Estimated by a model fitted to DFT

Calculations on the W–Li complex (W(Hf)–Li(i)) in monoclinic hafnia in No. 14 with ML-predicted HSE06 (remark: shallow levels aren't counted) yield a transition level above valence band (0/-2) of 5.14 eV.
With ML-estimated HSE06, we obtain for Mo on Si's site next to Zn on Si's site in Si2N2O in Cmc21 a binding energy (positive if they attract) (Fermi level at the conduction band's bottom) of -1.51 eV.
With estimated HSE06, we obtain for Ag on Si's site next to a vacancy of Si in beta-Si3N4 in P63/m (remark: shallow levels aren't counted) a transition level above valence band (-1/-2) of 2.04 eV.
Calculations on the O–Sb complex (OP–SbIn) in zincblende indium(III) phosphide in No. 216 with ML-estimated HSE06 yield a binding energy (positive if they attract) (O_P(0) + Sb_In(+1) + e⁻ → O_P–Sb_In(0)) of 1.29 eV.
Calculations on the Mo–Mo complex (MoIn–MoIn) in bixbyite indium(III) oxide in No. 206 with ML-predicted HSE06 (remark: shallow levels aren't counted) yield a transition level above valence band (+5/+4) of 0.84 eV.
Calculations on the As–Zn complex (AsO–ZnLa) in hexagonal lanthana in No. 164 with ML-HSE06 (remark: shallow levels aren't counted) yield a transition level above valence band (+4/+2) of 2.03 eV.
With ML-HSE06, we obtain for Re on Zr's site next to Sn on Si's site in ZrSiO4 in I41/amd (remark: shallow levels aren't counted) a transition level below conduction band (-2/-3) of 0.5 eV.
Calculations on the Mo–Y complex (MoGa–YGa) in wurtzite gallium(III) nitride with ML-estimated HSE06 (remark: shallow levels aren't counted) yield a transition level below conduction band (+1/0) of 0.68 eV.
Calculations on vacancy-mediated Cl diffusion on the Si sublattice in fluorite-type cobalt disilicide with ML-r2SCAN yield a migration barrier of 1.61 eV.
Calculations on the As–F complex (AsP–FP) in zincblende gallium(III) phosphide with ML-predicted HSE06 yield a binding energy (positive if they attract) (Fermi level at mid-gap) of 0.39 eV.
Calculations on the Cl–Zn complex (ClC–ZnSi) in 4H-silicon carbide in No. 186 with estimated HSE06 (remark: shallow levels aren't counted) yield a transition level above valence band (0/-1) of 2.81 eV.
With surrogate HSE06, we obtain for As on N's site next to B on Al's site in wurtzite AlN in P63mc a binding energy (positive if they attract) (As_N(+2) + B_Al(0) → As_N–B_Al(+2)) of 1.97 eV.
With estimated r2SCAN, we obtain for Ge migration by the interstitial mechanism in LaAlO3 in R-3c (rhombohedral, charge +4) a migration barrier of 1.91 eV.
With estimated r2SCAN, we obtain for vacancy-mediated Sn diffusion on the Ta sublattice in WC-type tantalum mononitride a migration barrier of 3.54 eV.
With ML-r2SCAN, we obtain for Ge interstitial migration in fluorite-type calcium fluoride (q=0) a migration barrier of 0.79 eV.
With surrogate HSE06, we obtain for a vacancy of Zr next to interstitial Mn in monoclinic ZrO2 in P21/c (remark: shallow levels aren't counted) a transition level above valence band (+3/+2) of 0.82 eV.
With ML-HSE06, we obtain for the Ag–Hf complex (AgIn–HfIn) in IGZO in No. 10 (long-range-ordered alloy) a binding energy (positive if they attract) (Ag_In(-2) + Hf_In(+1) → Ag_In–Hf_In(-1)) of 0.86 eV.
Calculations on P interstitial migration in bulk 2H-tungsten disulphide (q=+1) with ML-HSE06 yield a migration barrier of 1.02 eV.
Calculations on the N–S complex (NGe–SSi) in zincblende Si0.5Ge0.5 (long-range-ordered alloy) with ML-predicted HSE06 yield a binding energy (positive if they attract) (N_Ge(-1) + S_Si(0) → N_Ge–S_Si(-1)) of 1.65 eV.
Calculations on Ga on B's site next to W on B's site in BN in F-43m with surrogate HSE06 yield a binding energy (positive if they attract) (between neutral defects) of 0.42 eV.
Calculations on the F–Cr complex (F(Te)–Cr(i)) in zincblende cadmium telluride with estimated HSE06 yield a binding energy (positive if they attract) (Fermi level at the conduction band's bottom) of 0.72 eV.
With ML-HSE06, we obtain for the Ag–Fe complex (Ag(Zn)–Fe(i)) in zincblende zinc sulphide a binding energy (positive if they attract) (between neutral defects) of 2.33 eV.
With surrogate HSE06, we obtain for the C–Cu complex (C(O)–Cu(i)) in sapphire (aluminum oxide) (remark: shallow levels aren't counted) a transition level above valence band (+4/+3) of 1.91 eV.
With ML-predicted HSE06, we obtain for the Sc–Te complex (ScHf–TeO) in ordered Hf0.5Zr0.5O2 in No. 7 (long-range-ordered alloy) (remark: shallow levels aren't counted) a transition level above valence band (+3/+1) of 1.58 eV.
Calculations on the Fe–Si complex (Fe(i)–Si(i)) in diamond cubic silicon with estimated HSE06 yield a binding energy (positive if they attract) (Fe_i(+1) + Si_i(0) → Fe_i–Si_i(+1)) of 1.25 eV.
Calculations on vacancy-mediated C diffusion on the O sublattice in wurtzite zinc(II) oxide (q=-2) with estimated HSE06 yield a migration barrier of 2.83 eV.
With estimated HSE06, we obtain for the Ge–Ni complex (Ge(O)–Ni(i)) in rutile germania a binding energy (positive if they attract) (between neutral defects) of 2.2 eV.
Calculations on the Sn–K complex (Sn(Si)–K(i)) in α-quartz silicon dioxide in No. 154 with estimated HSE06 (remark: shallow levels aren't counted) yield a transition level below conduction band (+1/-1) of 2.8 eV.
With ML-predicted HSE06, we obtain for a vacancy of Ga next to interstitial O in β-Ga2O3 in C2/m a binding energy (positive if they attract) (Fermi level at mid-gap) of 1.92 eV.
With ML-HSE06, we obtain for the Si–Sn complex (SiTi–SnTi) in rutile titania in No. 136 a binding energy (positive if they attract) (Fermi level at mid-gap) of -0.03 eV.
With estimated HSE06, we obtain for the Lu–Mn complex (Lu(Al)–Mn(i)) in zincblende aluminum arsenide a binding energy (positive if they attract) (Lu_Al(0) + Mn_i(+1) → Lu_Al–Mn_i(+1)) of 0.25 eV.
With surrogate HSE06, we obtain for Sr migration by the vacancy mechanism in MgO in Fm-3m (rock-salt, on Mg's site, paired with a vacancy of Mg, charge -2) a migration barrier of 2.41 eV.